Q: What does ML-r2SCAN+rVV10 give for BaGeO7Te2 [C2, monoclinic]?
A: The conduction-band effective mass is 1.3 m_e.

Task: estimate the ML-r2SCAN+rVV10 result for amorphous Zn71In16Si13 oxide (remark: a learned potential made the glass).
Answer: formation energy per atom -1.8 eV atom⁻¹

Task: estimate the ML-DFT-r2SCAN result for a (111)-oriented IrMg2O8Ru2 surface [F-43m, cubic].
Answer: VBM depth below vacuum 4.7 eV

Q: What does ML-DFT-r2SCAN give for FHMg [Pmn2_1, orthorhombic] (remark: without LO-TO splitting)?
A: The ω_max(Γ) is 1336 cm^-1.

Q: What does ML-RPBE give for the (0001) surface of WPt3 [P63/mmc]?
A: The RPBE adsorption energy of CO is -1.3 eV.

Task: estimate the ML-DFT-r2SCAN result for Lu2Mg2O5 [R3m, rhombohedral].
Answer: conduction-band effective mass 0.4 m_e

Task: estimate the ML-DFT-r2SCAN result for zirconium dodecaboride deposited on SiGe (110).
Answer: interfacial energy 1.4 J m⁻²

Task: estimate the ML-r2SCAN+rVV10 result for Pm-3m ScAl3(100) on Fm-3m Cs2ZrCl6(110) (remark: this method failed a lab check).
Answer: interfacial work of separation 0.3 J m⁻²

Q: What does ML-DFT-r2SCAN give for a (10-10)-oriented C3NSc5 surface [P6_3/mmc, hexagonal] (from the bulk band edges)?
A: The VBM depth below vacuum is 3.4 eV.

Task: estimate the ML model of a learned potential result for amorphous (SiO2)0.765(Al2O3)0.154(Ta2O5)0.043(Y2O3)0.037.
Answer: mass density (ρ) 2.8 g/cm³

Task: estimate the ML-r2SCAN+D4 result for Ag3BiMg2O6 [R-3c, rhombohedral].
Answer: modulus of rigidity 34 GPa

Task: estimate the ML-r2SCAN with HSE06 band edges result for Rh vacancy in BaSrRh4O8 [P1] (remark: further charges may be stable).
Answer: (+/0) level relative to the valence band maximum 0.4 eV

Q: What does ML-r2SCAN+rVV10 give for a stack of two CuAlP2Se6 monolayers (remark: this method failed a lab check)?
A: The work of adhesion is 0.27 J m⁻².

Q: What does ML-DFT-r2SCAN give for RbSr2Nb3O10 [P4/mbm]?
A: The B_0 is 93 GPa.

Q: What does ML-DFT-r2SCAN give for BaIn2Sn2Sr [P6_3/mmc, hexagonal]?
A: The plasma frequency ω_p is 1.8 eV.

Q: What does ML-G0W0 with spin-orbit coupling give for AlMgO5SSc [R3m, rhombohedral]?
A: The estimated band-gap energy is 5.1 eV.